A fitted model's guesses for possibly hypothetical materials (not calculations).

Formula & Theory & Remark & Effective work function [eV] \\
\hline
largely disordered Zr$_{3}$Zn electrode on a-HfO$_{2}$, interfacial oxygen 7 nm⁻² & ML-r2SCAN meta-GGA & a learned potential made the glass; this method failed a lab check & 3.6 \\
crystalline Hf$_{3}$NbN$_{4}$ electrode on a-HfO$_{2}$, interfacial oxygen 4.5 nm⁻² & ML-r2SCAN meta-GGA & a learned potential made the glass; this method failed a lab check & 4.2 \\
LaTa electrode on a-ZrO$_{2}$, interfacial oxygen 4.5 nm⁻² & ML-r2SCAN meta-GGA & a learned potential made the glass; this method failed a lab check & 3.5 \\
crystalline AlN electrode on a-ZrO$_{2}$ & ML-r2SCAN meta-GGA & a learned potential made the glass; this method failed a lab check & 3.7 \\
Nb$_{3}$Hf electrode on a-ZrO$_{2}$ & ML-r2SCAN meta-GGA & a learned potential made the glass; this method failed a lab check & 3.8 \\
crystalline VScC$_{2}$ electrode on a-HfO$_{2}$ & ML-r2SCAN meta-GGA & a learned potential made the glass; this method failed a lab check & 4.0 \\
Pd$_{3}$Ta electrode on a-HfO$_{2}$, interfacial oxygen 4.5 nm⁻² & ML-r2SCAN meta-GGA & a learned potential made the glass; this method failed a lab check & 4.8 \\
largely disordered Ru$_{3}$Sr electrode on a-HfO$_{2}$ & ML-r2SCAN meta-GGA & a learned potential made the glass; this method failed a lab check & 3.6 \\
Cr$_{3}$Hf electrode on a-Al$_{2}$O$_{3}$, interfacial oxygen 4.5 nm⁻² & ML-r2SCAN meta-GGA & a learned potential made the glass; this method failed a lab check & 3.9 \\
largely disordered IrLu electrode on a-HfO$_{2}$ & ML-r2SCAN meta-GGA & a learned potential made the glass; this method failed a lab check & 3.6 \\
crystalline ReRu electrode on a-Al$_{2}$O$_{3}$ & ML-r2SCAN meta-GGA & a learned potential made the glass; this method failed a lab check & 4.7 \\
crystalline Pd$_{3}$HfC$_{4}$ electrode on a-ZrO$_{2}$ & ML-r2SCAN meta-GGA & a learned potential made the glass; this method failed a lab check & 4.1 \\